Estimates, from a fitted model

# ML-estimated band gap [eV]; ML-estimated total thermal conductivity [W/(m K)]; ML-estimated high-frequency dielectric constant; ML-estimated elastic modulus [GPa]; ML-estimated Debye temperature Θ_D [kelvin]
FeAsTe: 0.28 6.9 22.5 215 420
PdTl2Se10: 1.2 0.78 10.3 29.3 154
AlAgZn2S4: 3.2 1.7 5.1 75 310
Co2TaTm3O9: 2.7 1.9 4.32 205 426
CsPbI1.96Br1.04: 2.0 0.25 4.82 18.0 109
SrTa2P1.84As0.16O11: 4.0 2.4 3.41 134 422
GdAs0.66Te1.34: 0.59 1.1 18.1 84 225
Mn2Rb3Se11: 1.5 0.73 5.9 21.5 150